Approximate values from a learned model for real and hypothetical materials.

[ML-r2SCAN+rVV10 with HSE06 band edges] SiO₂(110) [I-42d]/monoclinic La₂SiO₅(100) heterostructure: conduction band discontinuity ΔEc (positive if higher in SiO₂) = -0.21 eV